# Estimates from a network trained on simulations for materials that may not exist

ML-r²SCAN run on As4Ca2Ni3Pt (P-4m2) finished: estimated band gap = 0.0 eV
ML-r2SCAN+rVV10 run on amorphous Mg27.7Hf14.9O57.4 (remark: a learned potential made the glass) finished: formation energy = -3.3 eV/atom
ML-r²SCAN run on Br3GeIn (Pnma) finished: formation energy = -0.6 eV per atom
ML-r²SCAN run on BMo2 (Fddd) finished: bulk modulus = 302 GPa